| Crystal | Space group | Case | Functional | Remark | Result |
|---|---|---|---|---|---|
| (Li,B)Ox-inserted amorphous SiO₂/HfO₂ (inserted cations: 75% Li, 25% B) | - | - | ML-DFT (r2SCAN) | a learned potential made the glass; this method failed a lab check; the HfO2 is largely crystalline | threshold shift -0.806 V |
| monoclinic Rh₇Ru₃Sb₄Sr₈Tl | Cm | - | ML-DFT (r2SCAN) | - | energy of formation -0.53 eV per atom |
| triclinic LaRh₂Si₃ | P-1 | - | ML-DFT (r2SCAN) | - | plasma frequency 2.98 eV |
| monoclinic Cd₂MgO₆Sb | P2₁/c | - | ML-DFT (r2SCAN) | - | shear modulus 57 GPa |
| amorphous SiO2/HfO2 with an oxide layer of 75% Sr and 25% In | - | - | ML-DFT (r2SCAN) | a learned potential made the glass; this method failed a lab check; the HfO2 is largely crystalline | threshold shift -0.985 V |
| Ti3Al4C6 | R-3m | (01-18) surface | ML-DFT (r2SCAN) | - | adsorption energy of O by r2SCAN -0.86 eV |
| As(0001)–BiOBr monolayer interface | - | - | ML-r²SCAN+rVV10 | - | unrelaxed work of separation 0.24 J/m² |
| monoclinic Sb₂Se₅Si | P2₁/c | - | ML-r²SCAN and r²SCAN+rVV10 | - | static permittivity 19.1 |
| tetragonal BBeTa | I-4m2 | - | ML-DFT (r2SCAN) | - | plasma frequency 2.65 eV |
| tetragonal Fe₂Ga₂Nd | I4/mmm | - | ML-DFT (r2SCAN) | - | plasma frequency 3.22 eV |
| K2Sr8CoAu5 | Pccm | - | ML-r²SCAN+rVV10 | - | bulk modulus 21.0 GPa |
| amorphous (MgO)₀.₆(HfO₂)₀.₃₂(TiO₂)₀.₀₈ | - | - | ML-r²SCAN+rVV10 | a learned potential made the glass | formation energy -3.27 eV/atom |
| Fd-3m ScNi2(111) on Pnma YScO3(100) | - | - | ML-r²SCAN+rVV10 with HSE06 band edges | this method failed a lab check | electron barrier 1.98 eV |
| orthorhombic LaLiO₁₃V₅ | Pnma | - | ML-hybrid DFT (HSE06) | - | energy of formation -2.69 eV per atom |
| cubic Bi₄Pd₃Zr₃ | I-43d | hydrogen in an interstitial position (Hᵢ), growth conditions most conducive to defect formation | ML-r²SCAN with HSE06 band edges | further charges may be stable | formation energy with Fermi level in mid gap 1.17 eV |
| tetragonal Pt₂S₃Sr₃Ti | P4/mmm | - | ML-DFT (r2SCAN) | - | plasma frequency 2.11 eV |
| monolayer GaTe on VS2 | - | - | ML-r²SCAN+rVV10 | - | unrelaxed work of separation 0.27 J/m² |
| cubic Co₄CuGaS₈ | F-43m | at 300 kelvin | ML-DFT (r2SCAN) | - | isotopically pure lattice thermal conductivity 21.1 W/(m K) |
| orthorhombic FeRuTi | Pnma | (101) face | ML-RPBE | - | adsorption energy of H by RPBE -0.73 eV |
| LiCeSi2 | Pnma | - | ML-DFT (r2SCAN) | - | shear modulus 50 GPa |
| orthorhombic MoVW₂ | Immm | (112) face | an ML model of the study of adsorption in HSE06 (starting from r²SCAN's structures) | - | adsorption energy of N by HSE06 -2.13 eV |
| monoclinic LuS₄Sb | P2/m | - | ML-HSEsol | - | energy of formation -0.97 eV per atom |
| face-centered cubic Rh | - | iron dissolved at low concentration | ML-DFT (r2SCAN) | - | heat of solution from its element -0.39 eV |
| orthorhombic Ga₆W | Cmcm | - | ML-r²SCAN+rVV10 | - | bulk modulus 101 GPa |
| monoclinic H₇RhSr₂ | C2/c | - | ML-hybrid DFT (HSE06) | - | estimated band gap 3.74 eV |
| monoclinic C₇H₆FNO₄ | C2/c | - | ML-hybrid DFT (HSE06) | - | estimated band gap 4.45 eV |
| monoclinic AgMoRbS₄ | P2 | - | ML-r²SCAN+rVV10 | - | bulk modulus 19.7 GPa |
| amorphous B₂₅C₆₃H₁₂ (at.%, ρ = 2.268 g/cm³) | - | - | ML-r²SCAN+rVV10 | a learned potential made the glass | Young's modulus 263 GPa |
| triclinic K₃O₄Pt | P-1 | - | ML-DFT (r2SCAN) | - | bulk modulus 36.7 GPa |
| rhombohedral Al₈InSr₅ | R-3m | - | ML-DFT (r2SCAN) | - | estimated band gap 0.00 eV |
| monoclinic Cu₅Zr₃ | C2/c | - | ML-DFT (r2SCAN) | - | estimated band gap 0.00 eV |
| triclinic Bi₂I₅MnO₂Tl | P1 | at 300 kelvin | ML-r²SCAN+rVV10 | - | isotopically pure lattice thermal conductivity 0.46 W/(m K) |